Surrogate-model predictions for materials that may not exist (not first-principles results).

ML-r2SCAN run on RbCeCu3As3O13 in P-1 finished: mean sound speed = 2.83 km/s
ML-r2SCAN run on Lu2Hf3 in P2/m finished: interband ε2 (0.5 eV) = 55
ML-r2SCAN run on MnInRu10Au12 in Immm finished: mean sound speed = 2.14 km/s
ML-r2SCAN run on Gd5Si3B in P63/mcm finished: volume = 22.9 Å³ per atom
ML-r2SCAN run on Hf2AuAl2 in P4/mbm finished: formation energy with spin-orbit coupling = -0.56 eV/atom
ML-r²SCAN+U shifted to the HSE06 gap run on Mg2Co10Ni3O20 in I4_1/amd finished: onset of direct absorption at 10 per μm = 3.93 eV
ML-r²SCAN+rVV10 run on Li6ZnCd2Si3Te12 in I-42m finished: Young's modulus = 32.9 GPa
ML-r²SCAN+rVV10 run on Li4Sn7S16 in P1 finished: cohesive energy = 3.69 eV/atom